Values estimated by a neural network for possibly hypothetical materials (not calculations)

Crystal & Theory & Interfacial energy σ [J m-2] \\
\hline
AlGaSb$_{2}$(110)/ZrB$_{2}$ interface & ML-r2SCAN meta-GGA & 1.78 \\
In$_{2}$AsP(110)/HfSn interface & ML-r2SCAN meta-GGA & 0.11 \\